Compound; Space group; Theory; Free-carrier plasma frequency [eV]
Ta2TiTe6; No. 12; ML-r²SCAN+rVV10; 2.80